Estimates from a network trained on simulations for materials that may not exist (not first-principles results).

Compound, Symmetry, System, Method, Remark, Result
MgBaSe2, R3m, -, ML-HSE06 hybrid DFT, -, estimated energy band gap 2.71 eV
MoSSe monolayer (Se side down) in contact with RhTe₂, -, -, ML-r2SCAN+rVV10 with HSE06 band edges, this method failed a lab check, Schottky barrier height for electrons 1.19 eV
orthorhombic potassium manganese chloride, Pnma, "(101) face, from the bulk band edges", ML-r2SCAN+rVV10, -, VBM depth below vacuum 6.70 eV
hexagonal Be₃Mg₂PoTe₄, P6₃/m, -, ML-HSE06 hybrid DFT, -, estimated energy band gap 2.43 eV
Ti7Mn2Ru2AlO2, P-42m, (001) surface, ML-r2SCAN meta-GGA, -, surface energy per unit area 1.95 J m⁻²
FeB₄ on a Ge(111) substrate, -, -, ML-r2SCAN with HSE06 band edges, this method failed a lab check, Schottky barrier height for electrons 0.64 eV
tetragonal Ba₃O₈W₃, P4/mmm, -, ML-r2SCAN meta-GGA, -, elastic shear modulus 92 GPa
cubic B₂CaP₄Sb₂, F4̄3m, "(110) face, from the bulk band edges", ML-HSE06 hybrid DFT, -, VBM depth below vacuum 4.56 eV
orthorhombic BeCdO₄Si, Pnma, -, ML-HSE06 hybrid DFT, -, E_form -2.39 eV per atom
4H-SiC/amorphous Zr₀.₈Dy₀.₂O₁.₉ interface, -, -, ML-r2SCAN with hybrid band edges, a learned potential made the glass; this method failed a lab check; 4f levels left out, CBO (Zr₀.₈Dy₀.₂O₁.₉ minus 4H-SiC) 0.29 eV
Zn2Ni2O3(O2), R-3m, -, ML-HSE06 hybrid DFT, -, estimated energy band gap 0.19 eV
rhombohedral Al₇Bi₈GaO₂₄, R3, -, ML-r2SCAN+rVV10, without LO-TO splitting, ω_max(Γ) 771 cm⁻¹